Ti12MoSi3 (space group Pmmm) was studied in ML-DFT-r2SCAN, where its transverse sound speed equals 3.19 km/s.
Within ML-DFT-r2SCAN, Ti7Se12 (space group P-1) is found to have a transverse sound speed of 2.68 km/s.
Hf11In9Cu8Ni5 (space group P4mm) was studied in ML-DFT-r2SCAN, where its transverse sound speed equals 2.43 km/s.
Within ML-r²SCAN+rVV10, PtNiTe5 (space group Cmcm) is found to have a transverse sound speed of 1.65 km/s.
LaHfRh4Ga2 (space group P-6m2) was studied in ML-DFT-r2SCAN, where its transverse sound speed equals 2.03 km/s.
Within ML-r²SCAN+rVV10, CaLa6Se8 (space group Fm-3m) is found to have a transverse sound speed of 2.48 km/s.
SrGa3AgAu (space group Pmm2) was studied in ML-DFT-r2SCAN, where its transverse sound speed equals 1.80 km/s.
Within ML-DFT-r2SCAN, Sc4Co3Ga (space group P4/mmm) is found to have a transverse sound speed of 3.44 km/s.